# Machine-learning estimates for possibly hypothetical materials

Calculations on Nb<sub>3</sub>SBr<sub>7</sub> in bilayer form with ML-r2SCAN+rVV10 (remark: this method failed a lab check) yield a work of adhesion of 0.248 J m-2.